Estimated by a model fitted to DFT

Bi(0001) on TiC(001) (rock salt structure)
functional: ML-estimated r2SCAN+rVV10
remark: this method has passed no lab check, and failed one on pairs that react
interfacial work of separation: 0.64 J/m²

NbB(001)/TaRu(101) interface
functional: ML-estimated r2SCAN+rVV10
interfacial work of separation: 4.6 J/m²

Fdd2 Y3Ge5(001) on Fm-3m ScSb(100)
functional: ML-estimated r2SCAN+rVV10
interfacial work of separation: 1.22 J/m²

Ni3Se2(01-12)/CuAu(001) interface
functional: ML-estimated r2SCAN+rVV10
interfacial work of separation: 1.92 J/m²

Ta2B(001)/CaHI(001) interface
functional: ML-estimated r2SCAN+rVV10
remark: this method failed a lab check: work of separation
interfacial work of separation: 0.41 J/m²

Cu3Au(100)/hexagonal NbN(10-11) interface
functional: ML-estimated r2SCAN+rVV10
interfacial work of separation: 3.31 J/m²

Mo2GaC(0001)/hexagonal BN(0001) interface
functional: ML-estimated r2SCAN+rVV10
remark: this method failed a lab check: work of separation
interfacial work of separation: 0.9 J/m²

LaZn5(10-10)/Mo2N(100) interface
functional: ML-estimated r2SCAN+rVV10
interfacial work of separation: 2.65 J/m²

GaAsO4(0001)/AlF3(10-11) interface
functional: ML-estimated r2SCAN+rVV10
interfacial work of separation: 1.57 J/m²

HoS(100)/Al(110) interface
functional: ML-estimated r2SCAN+rVV10
interfacial work of separation: 1.26 J/m²

R-3m NaYS2(0001) on F-43m GaP(111)A
functional: ML-estimated r2SCAN+rVV10
interfacial work of separation: 0.7 J/m²

Ni3Sn4(001)/BiOI(001) interface
functional: ML-estimated r2SCAN+rVV10
remark: this method failed a lab check: work of separation
interfacial work of separation: 0.41 J/m²